Estimates from a network trained on simulations (not calculations).

Crystal  Symmetry  Functional  Result
InPd4Mg2Y  R-3m, no. 166  ML-r2SCAN meta-GGA  mean sound speed 2.15 km/s
Li3Rh2Bi2  R3m  ML-r2SCAN meta-GGA  Debye temperature 237 K